A fitted model's guesses for real and hypothetical materials (not calculations):

Crystal; Symmetry; System; Method; Result
orthorhombic MnFe2Pd(100) slab; Pmma; -; ML-r²SCAN; surface formation energy 1.86 J m⁻²
Sr6BeSi6O18; P1; (10-1) surface, from the bulk band edges; ML-r²SCAN; IP 4.71 eV
tetragonal SiGePb4O12; P42/mnm; -; ML-HSE; high-frequency relative permittivity 5.20
tetragonal TmBiV2O8; I-4m2; -; ML-r²SCAN; incompressibility 138 GPa